None of the values below was calculated or measured; each is a machine-learned estimate of what the named method would yield. Some random noise has been added.

Q: What is the surrogate r2SCAN meta-GGA separation energy per unit area (after relaxation, impurity kept on the side that minimizes the energy) for Cu(111) bonded to α-cristobalite-type SiO<sub>2</sub>(101) with 0.44 ML of F in between (remark: not checked against measurements)? A: 0.2 J/m².
Question: For Sr<sub>2</sub>TiO<sub>4</sub>(001) coated with Sb(0001), with Ti at 6.7 atoms per nm² at the boundary (remark: not checked against measurements), what is the relaxed work of separation (impurity left on the energetically preferred surface) in surrogate r2SCAN meta-GGA? Answer: 1.16 J/m².
Based on surrogate r2SCAN meta-GGA, the relaxed interfacial work of separation for Pd(111) on C-terminated WC(0001) with 6.8e14 B atoms per square centimetre trapped beneath the film (remark: not checked against measurements) is estimated at 2.2 J/m².
We consider the dopant-decorated vacancy S3V in diamond-cubic Ge (Fd-3m) after capturing a single Mn interstitial, for which the surrogate HSE06 hybrid DFT sequential binding energy (energy with which the preformed neutral cluster holds one further neutral interstitial) is 2.55 eV.
In the case of an interstitial Ru atom at the buried interface of Ti<sub>2</sub>Cu<sub>3</sub>-covered Si(001) (remark: an idealized interface), the minimum segregation energy (interface minus semiconductor interior, at the most favourable site) from surrogate r2SCAN meta-GGA is -2.7 eV.
